ML estimates for real and hypothetical materials.

tetragonal MgIrPd (I4mm, #107) | ML-DFT-r2SCAN | CIE L* 83